## Ca2Th2Si3 (I213)
ML-r²SCAN results
Young's modulus of elasticity: 91 GPa

## Tl2LaPuS4 (P2/m, #10)
ML-r²SCAN results
predicted SOC-corrected band gap: 0.71 eV

## Ag5InF8 (C2, #5)
ML-r²SCAN results
AU: 2.9

## ScCoAl2 (Pnma, #62)
ML-r²SCAN results
λ at the reflectance dip: 488 nm